Estimated by a model fitted to DFT

Calculations on V₃B₂(100) (P4/mbm)/YCu₅(11-21) (P6/mmm) with ML-predicted r²SCAN+rVV10 yield a work of separation of 3.84 J/m². Calculations on LaSn₃(100) (Pm-3m)/TmN(100) (Fm-3m) with ML-predicted r²SCAN+rVV10 (remark: this method failed a lab check: work of separation) yield a work of separation of 1.56 J/m². Calculations on NbSe₂(0001) (P6₃/mmc)/6H SiC(0001)A with ML-predicted r²SCAN+rVV10 (remark: this method failed a lab check: work of separation) yield a work of separation of 1.47 J/m². With ML-predicted r²SCAN+rVV10, we obtain for Pt₆Si₅(001) (P2₁/m)/BaAg₂(011) (Imma) a work of separation of 1.92 J/m². Calculations on MoGe₂(001) (Pnma)/Mo(110) (Im-3m) with ML-predicted r²SCAN+rVV10 yield a work of separation of 4.14 J/m². Calculations on K(110) (Im-3m)/LaPd₃(110) (Pm-3m) with ML-predicted r²SCAN+rVV10 yield a work of separation of 1.31 J/m². Calculations on BaSnO₃(110) (Pm-3m)/CsCl(110) (Pm-3m) with ML-predicted r²SCAN+rVV10 yield a work of separation of 0.78 J/m². With ML-predicted r²SCAN+rVV10, we obtain for Co(100) (Fm-3m)/LaSF(001) (P4/nmm) (remark: this method failed a lab check: work of separation) a work of separation of 1.91 J/m². Calculations on the interface between CuPd(110) and rock salt-type ZrC(110) with ML-predicted r²SCAN+rVV10 (remark: this method has passed no lab check, and failed one on pairs that react) yield a work of separation of 3.93 J/m². With ML-predicted r²SCAN+rVV10, we obtain for Pt₂Ge(10-11) (P-62m)/Li₃Sb(100) (Fm-3m) (remark: this method failed a lab check: work of separation) a work of separation of 2.11 J/m². With ML-predicted r²SCAN+rVV10, we obtain for AgAlS₂(101) (I-42d)/CsF(100) (Fm-3m) a work of separation of 0.46 J/m². Calculations on Be(10-11) (P6₃/mmc)/Ti₃O(10-10) (P-31c) with ML-predicted r²SCAN+rVV10 yield a work of separation of 3.14 J/m². Calculations on YB₆(110) (Pm-3m)/CuInS₂(101) (I-42d) with ML-predicted r²SCAN+rVV10 (remark: this method failed a lab check: work of separation) yield a work of separation of 1.63 J/m². Calculations on NiAl(110) (Pm-3m)/SrCaSi(001) (Pnma) with ML-predicted r²SCAN+rVV10 (remark: this method failed a lab check: work of separation) yield a work of separation of 1.58 J/m². Calculations on ZrGe₂(010) (Cmcm)/Ir₃Si(001) (I4/mcm) with ML-predicted r²SCAN+rVV10 yield a work of separation of 5.21 J/m². With ML-predicted r²SCAN+rVV10, we obtain for Ta₅B₆(010) (Cmmm)/Nb₂Se(001) (C2/m) a work of separation of 2.26 J/m². With ML-predicted r²SCAN+rVV10, we obtain for HfB₂(0001) (P6/mmm)/Mo₂GaC(0001) (P6₃/mmc) a work of separation of 6.87 J/m². Calculations on MgTiO₃(01-12) (R-3)/MgCN₂(01-12) (R-3m) with ML-predicted r²SCAN+rVV10 yield a work of separation of 1.01 J/m². Calculations on TbAs(100) (Fm-3m)/TaN(10-10) (P-6m2) with ML-predicted r²SCAN+rVV10 yield a work of separation of 1.3 J/m². With ML-predicted r²SCAN+rVV10, we obtain for MnAs(10-10) (P6₃/mmc)/ZnIn₂Se₄(001) (I-4) (remark: this method failed a lab check: work of separation) a work of separation of 0.9 J/m². With ML-predicted r²SCAN+rVV10, we obtain for PrScO₃(100) (Pnma)/GaP(110) (F-43m) a work of separation of 1.31 J/m². With ML-predicted r²SCAN+rVV10, we obtain for YSi₂(001) (I4₁/amd)/WC(11-20) (P-6m2) a work of separation of 3.71 J/m². Calculations on In₄Se₃(100) (Pnnm)/AlAs(100) (F-43m) with ML-predicted r²SCAN+rVV10 yield a work of separation of 1.19 J/m². With ML-predicted r²SCAN+rVV10, we obtain for Al(111) (Fm-3m)/Ba₃As₁₄(010) (P2₁/c) (remark: this method failed a lab check: work of separation) a work of separation of 0.68 J/m².